Surrogate-model predictions

Within estimated r2SCAN meta-GGA, Cu_i diffusion in monoclinic hafnium(IV) oxide (q = -1) is found to have a migration barrier of 1.86 eV.